ML estimates for known or invented materials (not simulated directly)

[ML-r2SCAN meta-GGA] Ba₄Li₃Mn₂Sb₅ (space group No. 2): static permittivity = 16.9
[ML-r²SCAN+U and HSE06] Mn(AsO₄)F (space group No. 2): static permittivity = 11.5
[ML-r2SCAN meta-GGA] KLiSi₃As₂P₈ (space group No. 187): static permittivity = 10.2
[ML-r2SCAN meta-GGA] KSrBO₃ (space group No. 14): static permittivity = 8.6
[ML-r²SCAN and HSE06] BaAu₂F₈ (space group No. 14): static permittivity = 5.16
[ML-r2SCAN meta-GGA] Na₄Ga₃Sn₃O₁₂At (space group No. 218): static permittivity = 5.96
[ML-r²SCAN and HSE06] CaCuTa2O7 (space group P21/c): static permittivity = 29.8
[ML-r2SCAN meta-GGA] Ba₃Sr₅In₂O₁₁ (space group No. 216): static permittivity = 15.6
[ML-r²SCAN+U, with HSE06's ε∞] MgV4O8F4 (space group P1): static permittivity = 15.3
[ML-r²SCAN and r²SCAN+rVV10] NaCuTiS₃ (space group No. 62): static permittivity = 33.6
[ML-r2SCAN meta-GGA] AgCdScS₃ (space group No. 8): static permittivity = 12.5
[ML-r2SCAN meta-GGA] Gd2YTa3O12 (space group P21/c): static permittivity = 27.2
[ML-r2SCAN meta-GGA] Li₂HgGeO₄ (space group No. 121): static permittivity = 11.3
[ML-r2SCAN meta-GGA] Na₂Li₃Bi₅Se₁₀ (space group No. 4): static permittivity = 64.5
[ML-r2SCAN meta-GGA] NaTlS₂ (space group No. 15): static permittivity = 20.5
[ML-r²SCAN+U, with HSE06's ε∞] CaAl₂O₄ (space group No. 3): static permittivity = 9.1
[ML-r²SCAN and r²SCAN+rVV10] Sr₉Bi₂Te₆ (space group No. 115): static permittivity = 12.3
[ML-r²SCAN and r²SCAN+rVV10] Ca4P2Te (space group I-42d): static permittivity = 17.6
[ML-r2SCAN meta-GGA] Sc₆Mn₁₉Cu₃Se₂S₂₉ (space group No. 4): static permittivity = 13.6
[ML-r²SCAN+U and HSE06] LiAgF₄ (space group No. 81): static permittivity = 5.89
[ML-r²SCAN0] SrMgO₂ (space group No. 152): static permittivity = 10.1
[ML-r²SCAN and r²SCAN+rVV10] SrSe (space group No. 225): static permittivity = 10.0
[ML-r²SCAN and r²SCAN+rVV10] Ba₄PtS₃ (space group No. 221): static permittivity = 16.2
[ML-r²SCAN and r²SCAN+rVV10] KYSeS (space group No. 160): static permittivity = 10.9